A fitted model's guesses for known or invented materials (not calculations)

With ML-r2SCAN with HSE06 band edges, we obtain for ErSb/Si (100), with In segregation (remark: this method failed a lab check; 4f levels left out) a Schottky barrier to the conduction band of 0.36 eV.

With ML-r2SCAN with HSE06 band edges, we obtain for HfSn/Si (100), with La segregation (remark: this method failed a lab check) a Schottky barrier to the conduction band of 0.23 eV.

With ML-r2SCAN with HSE06 band edges, we obtain for HfAl$_{3}$/AlGaN$_{2}$ (10-10) (remark: this method failed a lab check) a Schottky barrier to the conduction band of 1.40 eV.

Calculations on Zr$_{2}$Cu/GaN (0001) with ML-r2SCAN with HSE06 band edges (remark: this method failed a lab check) yield a Schottky barrier to the conduction band of 1.01 eV.

With ML-r2SCAN with HSE06 band edges, we obtain for HfGa$_{3}$/Ga$_{2}$AsP (110) (remark: this method failed a lab check) a Schottky barrier to the conduction band of 1.04 eV.

Calculations on NiSb on ZnSe(001) with ML-r2SCAN with HSE06 band edges (remark: this method failed a lab check) yield a Schottky barrier to the conduction band of 1.32 eV.

Calculations on NbPd$_{3}$/β-Ga$_{2}$O$_{3}$ (010) with ML-r2SCAN with HSE06 band edges (remark: this method failed a lab check) yield a Schottky barrier to the conduction band of 0.45 eV.

Calculations on Ir/AlN (10-10) with ML-r2SCAN with HSE06 band edges (remark: this method failed a lab check) yield a Schottky barrier to the conduction band of 3.30 eV.

With ML-r2SCAN with HSE06 band edges, we obtain for Ti/SiGe (110) (remark: this method failed a lab check) a Schottky barrier to the conduction band of 0.58 eV.

Calculations on RhGe/GaN (000-1) with ML-r2SCAN with HSE06 band edges (remark: this method failed a lab check) yield a Schottky barrier to the conduction band of 1.10 eV.

Calculations on RhSi/diamond (100) with ML-r2SCAN with HSE06 band edges (remark: this method failed a lab check) yield a Schottky barrier to the conduction band of 4.64 eV.

Calculations on NbRh/β-Ga$_{2}$O$_{3}$ (010) with ML-r2SCAN with HSE06 band edges (remark: this method failed a lab check) yield a Schottky barrier to the conduction band of 0.28 eV.

Calculations on Ti$_{2}$Cu$_{3}$/Ge (100) with ML-r2SCAN with HSE06 band edges (remark: this method failed a lab check) yield a Schottky barrier to the conduction band of 0.48 eV.

Calculations on WRh3 on ZnO(0001) with ML-r2SCAN with HSE06 band edges (remark: this method failed a lab check) yield a Schottky barrier to the conduction band of 0.70 eV.

Calculations on Nb$_{3}$Os/Ge (100) with ML-r2SCAN with HSE06 band edges (remark: this method failed a lab check) yield a Schottky barrier to the conduction band of 0.49 eV.

Calculations on Mg$_{2}$Er/SiGe (110) with ML-r2SCAN with HSE06 band edges (remark: this method failed a lab check; 4f levels left out) yield a Schottky barrier to the conduction band of 0.55 eV.

With ML-r2SCAN with HSE06 band edges, we obtain for PdTe$_{2}$/6H-SiC (0001) (remark: this method failed a lab check) a Schottky barrier to the conduction band of 0.84 eV.

Calculations on Zr$_{3}$Ir/Ga$_{2}$AsSb (110) with ML-r2SCAN with HSE06 band edges (remark: this method failed a lab check) yield a Schottky barrier to the conduction band of 0.05 eV.

Calculations on ErSb/AlGaN$_{2}$ (0001) with ML-r2SCAN with HSE06 band edges (remark: this method failed a lab check; 4f levels left out) yield a Schottky barrier to the conduction band of 1.38 eV.

Calculations on Mg$_{5}$Ga$_{2}$/InGaP$_{2}$ (110) with ML-r2SCAN with HSE06 band edges (remark: this method failed a lab check) yield a Schottky barrier to the conduction band of 0.78 eV.

With ML-r2SCAN with HSE06 band edges, we obtain for Ru$_{2}$Si/AlN (000-1) (remark: this method failed a lab check) a Schottky barrier to the conduction band of 2.51 eV.

With ML-r2SCAN with HSE06 band edges, we obtain for YRh$_{5}$/AlGaN$_{2}$ (0001) (remark: this method failed a lab check) a Schottky barrier to the conduction band of 1.97 eV.

Calculations on NbPd3 on In2AsP(001) with ML-r2SCAN with HSE06 band edges (remark: this method failed a lab check) yield a Schottky barrier to the conduction band of 0.02 eV.

Calculations on CoSn$_{2}$/AlAs (001) with ML-r2SCAN with HSE06 band edges (remark: this method failed a lab check) yield a Schottky barrier to the conduction band of 0.96 eV.